BAl₆N₇ [P6₃, no. 173] by ML-r²SCAN, of the electrons alone, at long wavelengths -> birefringence 0.026
Ho₃SbO₇ [Cmcm, no. 63] by ML-r²SCAN -> birefringence 0.017